{"compound": "orthorhombic Pt4La3Si2", "space_group": "#62", "method": "ML-r2SCAN", "−ε1/ε2 at 633 nm": 0.11}
{"compound": "cubic Fe4Ga6Nb8Y6Ca3", "space_group": "#216", "method": "ML-r2SCAN", "−ε1/ε2 at 633 nm": 0.02}
{"compound": "LiMg8Au6", "space_group": "R-3", "method": "ML-r2SCAN", "−ε1/ε2 at 633 nm": 0.59}
{"compound": "KZn3F9", "space_group": "P6/mmm", "method": "ML-r2SCAN", "−ε1/ε2 at 633 nm": 1.39}
{"compound": "tetragonal AuLa5Ge4", "space_group": "#123", "method": "ML-r2SCAN", "−ε1/ε2 at 633 nm": 0.04}
{"compound": "rhombohedral Ni4Sb3", "space_group": "#148", "method": "ML-r2SCAN", "−ε1/ε2 at 633 nm": 0.31}
{"compound": "orthorhombic RhPtSc5", "space_group": "#65", "method": "ML-r2SCAN", "−ε1/ε2 at 633 nm": 0.13}
{"compound": "rhombohedral ordered Hf0.25Zr0.75V2", "space_group": "#160", "method": "ML-r2SCAN", "−ε1/ε2 at 633 nm": 0.08}